| compound | symmetry | case | functional | remark | result |
|---|---|---|---|---|---|
| WSi2N4 monolayer/Cu(110) interface | - | - | ML-r²SCAN+rVV10 | - | unrelaxed work of separation W_sep 0.5 J/m² |
| Au3NbTe4 | No. 215 | Ni at the Nb position | ML-r²SCAN+rVV10 with HSE06 band edges | further charges may be stable | E(0/−) - E_VBM 0.5 eV |
| Bi2(SeO3)2(SeO4) | No. 15 | N at the O position | ML-HSE06 hybrid DFT | further charges may be stable | E(0/−) - E_VBM 1.9 eV |
| Ga(010) on LiTaO3(10−10) (lithium niobate structure) | - | - | ML-r²SCAN+rVV10 | this method failed a lab check | separation work 0.8 J/m² |
| HfMg9NbV | No. 123 | - | ML-r2SCAN meta-GGA | - | Drude plasma frequency 3.0 eV |
| Cu3Pt3Zn | No. 63 | - | ML-r2SCAN meta-GGA | - | shear modulus μ 59 GPa |
| InTiO3 | I4/m | - | ML-r²SCAN+U | without LO-TO splitting | maximum zone-center phonon frequency (no LO-TO splitting) 762 cm^-1 |
| K3Ag2Br5 | No. 62 | - | ML-r²SCAN+rVV10 | without LO-TO splitting | maximum zone-center phonon frequency (no LO-TO splitting) 171 cm^-1 |
| MgInCrS4 | No. 74 | - | ML-r2SCAN meta-GGA | - | high-frequency dielectric constant ε∞ (r2SCAN) 6.4 |
| RuSi2O6 | No. 162 | neutral vacancy on the Ru sublattice, under ruthenium-rich conditions | ML-r2SCAN meta-GGA | - | formation energy 5.3 eV |
| Ca2CoSi8 | P4/mmm | - | ML-r2SCAN meta-GGA | - | shear modulus μ 67 GPa |
| OCu2Ge2 | C2/m | Cu and Ge on each other's sites, charge: 0 | ML-r2SCAN meta-GGA | - | defect formation energy E_form of a closely spaced antisite pair 0.7 eV |